Estimated by a model fitted to DFT

According to ML-predicted HSE06, Vac(As)–Ag(Ga) in cubic GaAs has a binding energy of the complex for Ag(Ga)^0 + Vac(As)^+ ⇌ (Ag(Ga)-Vac(As))^+ (energy cost of separating the pair) of 1.8 eV.
At the ML-predicted HSE06 level, C on O's site next to P on O's site in β-Ga2O3 (C2/m) (remark: shallow levels aren't counted) shows a charge-state transition level (−/+) referenced to the VBM of 2.83 eV.
According to ML-estimated HSE06, Vac(N)–La(B) in c-BN (remark: shallow levels aren't counted) has a charge-state transition level (−/0) under the CBM of 1.56 eV.
At the ML-estimated HSE06 level, Na(i)–F(i) in ordered Hf0.5Zr0.5O2 (Pc) (ordered alloy) shows a binding energy of the complex for F(i)^0 + Na(i)^+ ⇌ (F(i)-Na(i))^+ (energy cost of separating the pair) of 0.32 eV.